Calculated results with some random noise added

polar orthorhombic HfO2, complex of a scandium atom occupying a hafnium site and zirconium at a hafnium site by approximate HSE06 -> energy lowering upon pairing, Sc_Hf(0) + Zr_Hf(0) → Sc_Hf–Zr_Hf(0) -0.01 eV